Surrogate-model predictions

film of Ti₃O (0001) [P3̄1c] on yttrium oxyfluoride (0001) [R3̄m] by ML-r2SCAN+rVV10 (remark: this method failed a lab check: work of separation) -> work of separation per unit area 1.18 J/m2
film of Pd₂Ge (112̄1) [P6̄2m] on vanadium aluminum carbide (0001) [P6₃/mmc] by ML-r2SCAN+rVV10 -> work of separation per unit area 4.3 J/m2
film of dititanium oxide (101̄0) [P3̄m1] on cadmium diarsenide (110) [I4₁22] by ML-r2SCAN+rVV10 (remark: this method failed a lab check: work of separation) -> work of separation per unit area 2.93 J/m2
film of TbZn (100) [Pm3̄m] on lanthanum hexaboride (111) [Pm3̄m] by ML-r2SCAN+rVV10 -> work of separation per unit area 2.42 J/m2
film of SrPd₅ (101̄0) [P6/mmm] on LiGa (111) [Fd3̄m] by ML-r2SCAN+rVV10 -> work of separation per unit area 2.71 J/m2
Pn-3m SiC2N4(110) on P42/mnm MnF2(100) by ML-r2SCAN+rVV10 -> work of separation per unit area 0.47 J/m2
P4/mmm TiAl(001) on P6/mmm YSi2(10-10) by ML-r2SCAN+rVV10 -> work of separation per unit area 4.78 J/m2
film of Zr₂Se (100) [Pnnm] on Ba₂ZrO₄ (110) [I4/mmm] by ML-r2SCAN+rVV10 (remark: this method failed a lab check: work of separation) -> work of separation per unit area 1.03 J/m2
film of nickel(II) sulfide (112̄0) [R3m] on titanium trialuminide (112) [I4/mmm] by ML-r2SCAN+rVV10 -> work of separation per unit area 2.49 J/m2
film of HoTl (110) [Pm3̄m] on sodium magnesium fluoride (010) [Pnma] by ML-r2SCAN+rVV10 (remark: this method failed a lab check: work of separation) -> work of separation per unit area 0.9 J/m2
P63/mmc Pt2Si3(10-10) on Pm-3m KMgF3(100) by ML-r2SCAN+rVV10 (remark: this method failed a lab check: work of separation) -> work of separation per unit area 0.6 J/m2
Pm-3m FeNi3(100) on Fm-3m ZrO2(110) by ML-r2SCAN+rVV10 (remark: this method failed a lab check: work of separation) -> work of separation per unit area 1.76 J/m2